This document contains no calculations or measurements, only machine-learned estimates of what each named method would give. Some random noise has been added.

The estimated r2SCAN functional places the segregation energy (best interface site versus semiconductor bulk, negative values favour pile-up) for As occupying one Si site where Sc meets SiGe(110) (remark: an idealized interface) at -1.3 eV.
Our estimated HSE06 estimate of the defect-pair binding energy (all species neutral, positive for attraction) for substitutional Cr on the Al site immediately neighbouring a vacant Al site in θ-Al2O3 is 3.34 eV.
The predicted pairwise binding energy for the vanadium-on-Si substitution and Mn at a site normally held by Si side by side in SiGe, ordered as zinc blende (the real alloy is random) (remark: all defects neutral), using estimated HSE06, is about 1.3 eV.
The table lists the estimated r2SCAN interfacial dopant segregation energy for one O atom in an interstitial position at the interface between amorphous SiO1.22N0.52 and SiGe(001) (remark: an idealized interface; a learned potential made the glass) as -1.4 eV.
For reference, the estimated HSE06 pair dissociation energy (energy needed to split the neutral pair into isolated neutral defects) for the nearest-neighbour configuration of one Cd atom in place of a host Ge atom and S at an interstitial site in SiGe (F-43m) is 1.7 eV.
The overall cluster binding energy (all species neutral, positive when more stable than the fully separated parts) obtained with estimated HSE06 for a single Ga3V defect in germanium is 1.27 eV.
For reference, the estimated r2SCAN+rVV10 separation energy per unit area (after relaxation, impurity kept on the side that minimizes the energy) for CrB-type NbB(010) covered first with S at an areal density of 8.8 nm^-2 and then with Pb(111) (remark: this method has passed no lab check, and failed one on pairs that react) is 0.7 J/m2.
We consider Bi on a host lattice site immediately neighbouring Ni on a host lattice site in Ge, for which the estimated HSE06 binding energy (neutral pair relative to its separate neutral parts, positive if bound) is 1.6 eV.
